Machine-learning estimates, not calculations

## ZrO2, Pt(i)^+1, monoclinic
estimated r2SCAN results
migration barrier: 2.78 eV

## polar orthorhombic HfO2 (Pca21), complex of one Mo atom in place of a host Hf atom and Hf at a site normally held by O at nearest-neighbour separation
surrogate HSE06 results
remark: shallow levels aren't counted
ε(+1/0) referenced to the valence band edge: 3.76 eV

## corundum (Al2O3), P at a site normally held by O with one As atom in place of a host O atom as its nearest neighbour
ML-HSE06 results
association energy for As_O(0) + P_O(+1) → As_O–P_O(+1): 2.67 eV

## wurtzite GaN, single Y atom replacing Ga as a nearest neighbour of Cd at a site normally held by Ga
ML-estimated HSE06 results
remark: shallow levels aren't counted
0/-1 charge-state transition energy above the VBM: 0.5 eV

## SiC, interstitial Re in charge state 0, 3C
ML-HSE06 results
long-range migration barrier: 1.92 eV

## hexagonal La2O3, Hf_La-Nb_La pair
ML-predicted HSE06 results
neutral binding energy: 0.4 eV

## silicon, chlorine atom occupying a silicon site beside bismuth at a silicon site
ML-estimated HSE06 results
neutral complex dissociation energy: 1.62 eV